Estimates from a network trained on simulations for possibly hypothetical materials:

an ML model of a dielectric-dependent hybrid + spin-orbit coupling predicts that β-Al0.75In0.25GaO3/β-Al0.5Ga1.5O3 on β-Al1.5In0.5O3(−201) (remark: this method failed a lab check) has a valence band offset (β-Al0.75In0.25GaO3 relative to β-Al0.5Ga1.5O3) of 0.06 eV.

ML-r2SCAN gives the (1 1 4) face of Ga4 Ge1 Mg2 [No. 139] a surface energy per unit area of 0.71 J/m^2.

ML-r2SCAN predicts that Al1 Sc1 Sn1 [No. 63] has an estimated band gap of 0.00 eV.

ML-r²SCAN+rVV10 with HSE06 band edges gives the Nb5Si3 (100)/Cu2ZnSnS4 (100) interface (remark: this method failed a lab check) an n-type Schottky barrier height of 0.46 eV.

ML-r2SCAN gives the (0 0 1) face of Au1 In1 Mg3 [No. 12] an E_vac − E_F of 3.82 eV.

ML-r2SCAN gives the (11-20) face of Ac1 Zn3 [No. 194] an E_vac − E_F of 3.55 eV.

ML-PBEsol gives the (0 0 1) face of Ge1 Sc3 [No. 86] a surface energy per unit area of 1.43 J/m^2.

ML-r²SCAN+rVV10 with HSE06 band edges predicts that Gd on Tl's site in TlAgTe [Pnma] (remark: further charges may be stable; 4f levels left out) has an E(0/+1) - E_VBM of 1.04 eV.

ML-r2SCAN gives the V_O^{0} defect in Be3 In2 O4 [No. 134] (O-rich) a defect formation energy of 5.67 eV.

ML-HSE06 on a learned potential's paths predicts that Cd migration by the vacancy mechanism in CdGeO3 [R-3] (charge: 1, path: the easiest) has a migration barrier of 0.80 eV.

ML-HSE06 gives Be2 Cd1 F6 [No. 139] an estimated band gap of 7.24 eV.

ML-r²SCAN+rVV10 predicts that As at infinite dilution in C [No. 194] has a ΔH_sol (elemental solute reference) of 6.08 eV.